Ag (100) grown on TmNiSb (110)
functional: ML-r2SCAN+rVV10
remark: this method failed a lab check
work of separation W_sep: 1.90 J m⁻²

CaZnF4 (001) grown on CaTiO3 (010)
functional: ML-r2SCAN+rVV10
remark: this method failed a lab check
work of separation W_sep: 1.53 J m⁻²

NaScO2 (10-14) grown on Ba4Sb2O (001)
functional: ML-r2SCAN+rVV10
remark: this method failed a lab check
work of separation W_sep: 0.53 J m⁻²

Pnma NiSi(001) on P42/mnm RuO2(101)
functional: ML-r2SCAN+rVV10
remark: this method failed a lab check
work of separation W_sep: 2.96 J m⁻²